# Machine-learning estimates for materials that may not exist (not simulated directly)

non-crystalline Al0.65Si0.35O0.84N0.56 by ML-r2SCAN+rVV10 (remark: a learned potential made the glass) => density 3.0 g/cm³
amorphous Ga28Ge16Se56 by ML-r2SCAN+rVV10 (remark: a learned potential made the glass) => density 4.8 g/cm³